interface of InAsP (P content 68.75%) with Ga0.375Al0.625As0.375Sb0.625, coherently strained to (001)-oriented GaSb by ML-HSE06 + spin-orbit coupling (remark: this method failed a lab check) => electron barrier from the first layer into the second 0.8 eV